ML-DFT (r2SCAN) predicts that Ca2Nb12CuGe3Pd7 (P-3m1, No. 164) has an ε″ (interband, 3 eV) of 16.1.
ML-DFT (r2SCAN) predicts that Ta13Ge4B2Rh2C2 (F-43m) has an ε″ (interband, 3 eV) of 17.2.